compound; symmetry; method; result
SrVO3 on GaN(0001); -; ML-DFT (r2SCAN); specific interface energy γi 0.16 J/m²
rhombohedral ZnRu4Si3(0001) surface; R-3m; ML-DFT (r2SCAN); vacuum work function 4.61 eV
RbAgCaLu4O8; Cmc21; ML-hybrid DFT (HSE06); estimated Eg 4.04 eV
monoclinic CdMgP2O7(011) surface; P2_1/c; ML-r2SCAN+U; ionization potential 7.52 eV